Note: every value here is a machine-learned estimate of the named method's result; none was calculated or measured. Some random noise has been added.

With the ML-r2SCAN meta-GGA functional, the minimum segregation energy (interface minus semiconductor interior, at the most favourable site) for an interstitial Ag atom at the boundary between Si (110) and a film of Al (remark: an idealized interface) works out to -3.0 eV.
Within the ML-r2SCAN meta-GGA approximation, the solute segregation energy (energy with the dopant at its preferred interface site less that with it in the semiconductor) for a substitutional Zn atom at an interface site in the a-Mg0.8Al0.2O1.1/Si (001) stack (remark: an idealized interface; a learned potential made the glass) takes the value 0.3 eV.
The ML-r2SCAN meta-GGA segregation energy (energy change on moving the dopant from inside the semiconductor to its most stable interface site) for a single Hf interstitial at the interface that Si (001) forms with Mo (remark: an idealized interface) is -2.4 eV.
Result for N on a host lattice site at the Si (110) face beneath a layer of TiPt3 (remark: an idealized interface), ML-r2SCAN meta-GGA level, solute segregation energy (energy with the dopant at its preferred interface site less that with it in the semiconductor): -2.65 eV.
With exchange and correlation described by ML-r2SCAN meta-GGA, the segregation energy (negative when the best interface site is more stable than a site inside the semiconductor) for a single Zr interstitial located at the Ge (001)/a-TiZrO4 boundary (remark: an idealized interface; a learned potential made the glass) is -4.19 eV.
Result for an interface between a-Ta0.7Ga0.3O2.2 and Si (001) containing an extra Zn atom between lattice sites (remark: an idealized interface; a learned potential made the glass), ML-r2SCAN meta-GGA level, dopant segregation energy (positive if the dopant prefers the semiconductor interior to every interface site): -1.1 eV.
In the case of a substitutional In atom at the interface of SiGe (110) with an overlayer of Cu (remark: an idealized interface), the segregation energy (final minus initial energy as the dopant leaves the semiconductor interior for the best interface site) from ML-r2SCAN meta-GGA is -0.52 eV.
The ML-r2SCAN meta-GGA data give the dopant segregation energy for one H atom in an interstitial position at the plane of contact between Pt (fcc) and Ge (111) (remark: an idealized interface) as -1.4 eV.
With ML-r2SCAN meta-GGA, the solute segregation energy (energy with the dopant at its preferred interface site less that with it in the semiconductor) for substitutional In on the Si site at the boundary between Si (111) and a film of Cu (remark: an idealized interface) is -0.7 eV.
Result for the Sb-on-Si substitution at the Si (001) face beneath a layer of Zr5Te4 (remark: an idealized interface), ML-r2SCAN meta-GGA level, dopant segregation energy (best interface site relative to the semiconductor interior, negative if the interface is preferred): -1.25 eV.
Q: What is the ML-r2SCAN meta-GGA segregation energy (negative when the best interface site is more stable than a site inside the semiconductor) for a single Ru interstitial sitting between the La film and the Si (111) surface (remark: an idealized interface)? A: -2.6 eV.
The short answer is that the ML-r2SCAN meta-GGA interfacial segregation energy for the H_i defect sitting between the Ni3Si film and the Ge (110) surface (remark: an idealized interface) is about -1.34 eV.
Question: For Sn substituting for Ge at the Ge (001) face beneath a layer of Ta5Si3 (remark: an idealized interface), what is the best-site segregation energy in ML-r2SCAN meta-GGA? Answer: 0.07 eV.
For the segregation energy (negative when the best interface site is more stable than a site inside the semiconductor) for the Fe_i defect at the interface that Si (111) forms with CaAl2 (relaxed from COD 1010450) (remark: an idealized interface), the ML-r2SCAN meta-GGA value is -2.16 eV.
The ML-r2SCAN meta-GGA segregation energy per dopant atom for substitutional Ga on the Si site placed at the NbS-on-Si (001) interface (remark: an idealized interface) is -1.87 eV.
The interfacial dopant segregation energy that ML-r2SCAN meta-GGA assigns to an extra Mn atom between lattice sites at the boundary between SiGe (001) and a film of Pt2Si (remark: an idealized interface) is -0.4 eV.
